Estimates for ideal, clean interfaces

Within ML-r²SCAN+rVV10, Zr(0001) on Ga2O3(0001) (corundum structure) (remark: this method failed a lab check: a work of adhesion's change between two substrates) is found to have an ideal work of separation (W_sep) of 2.59 J/m^2. BaAl2O4(0001) covered by GaSb(111)A was studied in ML-r²SCAN+rVV10, where its separation work equals 0.91 J/m^2. Within ML-r²SCAN+rVV10, Fe(100) covered by LaMg(110) is found to have a separation work of 2.73 J/m^2. Within ML-r²SCAN+rVV10, LiZn(110) covered by W5Si3(110) is found to have a separation work of 2.81 J/m^2. Within ML-r²SCAN+rVV10, BaMoO4(101) covered by Pd(100) (remark: this method failed a lab check: work of separation) is found to have a separation work of 0.74 J/m^2. Within ML-r²SCAN+rVV10, NbIr(110) covered by Ir(111) is found to have a separation work of 5.75 J/m^2. Within ML-r²SCAN+rVV10, MgS(100) covered by SiO2(001) [P43212] is found to have a separation work of 1.65 J/m^2. Within ML-r²SCAN+rVV10, Ti5Si3(10-10) covered by LaPd3(111) is found to have a separation work of 3.14 J/m^2. Cu(111) on TiAl-ended Ti3AlC(111) (antiperovskite structure) was studied in ML-r²SCAN+rVV10 (remark: this method has passed no lab check, and failed one on pairs that react), where its ideal work of separation (W_sep) equals 3.69 J/m^2. P6/mmm LaCu2(10-11) on P63mc BeO(10-10) was studied in ML-r²SCAN+rVV10 (remark: this method failed a lab check: work of separation), where its separation work equals 0.94 J/m^2. RbSmS2(0001) covered by TiAlN2(001) [rock salt (100)] was studied in ML-r²SCAN+rVV10 (remark: this method failed a lab check: work of separation), where its separation work equals 0.25 J/m^2. V3Ge(110) covered by Co2FeAl(110) was studied in ML-r²SCAN+rVV10, where its separation work equals 4.82 J/m^2. MoC(10-10) covered by Sb2Te(0001) was studied in ML-r²SCAN+rVV10, where its separation work equals 1.08 J/m^2. Within ML-r²SCAN+rVV10, TiGa3(001) covered by Zr3AlN(021) is found to have a separation work of 3.27 J/m^2. P63/mmc Be(0001) on Fd-3m Ge(111) was studied in ML-r²SCAN+rVV10 (remark: this method failed a lab check: work of separation), where its separation work equals 2.13 J/m^2. Within ML-r²SCAN+rVV10, FeSi(100) covered by ZrN(100) (remark: this method failed a lab check: work of separation) is found to have a separation work of 3.82 J/m^2.